Values estimated by a neural network for materials that may not exist.

According to ML-r²SCAN+U shifted to the HSE06 gap, Rb2MoBr2F4 (space group C2/m) has a birefringence at long wavelengths of 0.164. At the ML-DFT (r2SCAN) level, ZrNiB<sub>2</sub> (space group Cmcm) shows a reflectance (633 nm) of 52.0 %. According to ML-DFT (r2SCAN), PoZr<sub>3</sub>O<sub>3</sub> (space group I4<sub>1</sub>32) has a states at Fermi level of 0.316 per eV per atom. According to ML-DFT (r2SCAN), Y4Zn16Cu4AgAu (space group I-4) has a least unscreened plasma energy over polarisations of 3.12 eV.